Machine-learning estimates, not calculations

{"compound": "wurtzite GaN", "space_group": "P63mc", "system": "Fe_Ga-Nb_Ga pair", "method": "estimated HSE06", "fixed-charge binding energy for Fe_Ga(0) + Nb_Ga(0) → Fe_Ga–Nb_Ga(0) [eV]": 0.69}
{"compound": "alpha-quartz SiO2", "space_group": "P3221", "system": "P on the Si sublattice and an extra Cu atom between lattice sites on neighbouring sites", "method": "ML-predicted HSE06", "neutral binding energy [eV]": 3.88}